| Compound | Theory | Remark | n-type Schottky barrier [eV] |
|---|---|---|---|
| Pm-3m HoHg(110) on P63/mmc MoSe2(0001), fit 2 | ML-r2SCAN+rVV10 with HSE06 band edges | this method failed a lab check; 4f levels left out | 0.43 |
| NbPd3(112) [I4/mmm]/MoS2(0001) [R3m] | ML-r2SCAN+rVV10 with HSE06 band edges | this method failed a lab check | 0.56 |
| In(101) [I4/mmm]/In4Sn3O12(01-1) [P-1] | ML-r2SCAN+rVV10 with HSE06 band edges | this method failed a lab check | -0.46 |
| I4/mcm Ta2Si(101) on Cmcm MgTi2O5(001) | ML-r2SCAN+rVV10 with HSE06 band edges | this method failed a lab check | 0.59 |
| Fm-3m Au(100) on I41/amd BaCu2O2(001) | ML-r2SCAN+rVV10 with HSE06 band edges | this method failed a lab check | 1.65 |
| LaGa2(10-12) [P6/mmm]/InSb(110) [F-43m], fit 2 | ML-r2SCAN+rVV10 with HSE06 band edges | this method failed a lab check | -0.21 |
| PdGa(111) [P213]/ZnSiAs2(110) [I-42d] | ML-r2SCAN+rVV10 with HSE06 band edges | this method failed a lab check | 1.17 |
| CoGe2(111) [Cmce]/CaFI(001) [P4/nmm] | ML-r2SCAN+rVV10 with HSE06 band edges | this method failed a lab check | 2.11 |
| Fm-3m CoSi2(110) on Cc Cu2GeSe3(010) | ML-r2SCAN+rVV10 with HSE06 band edges | this method failed a lab check | -0.02 |
| TiAl3(001) [I4/mmm]/Al2O3(100) [C2/m] | ML-r2SCAN+rVV10 with HSE06 band edges | this method failed a lab check | 1.87 |
| Pt(111) [Fm-3m]/Pr2O2Se(0001) [P-3m1] | ML-r2SCAN+rVV10 with HSE06 band edges | this method failed a lab check; 4f levels left out | 2.08 |
| WN(0001) [P-6m2]/Li3Sb(110) [Fm-3m], fit 4 | ML-r2SCAN+rVV10 with HSE06 band edges | this method failed a lab check | 0.33 |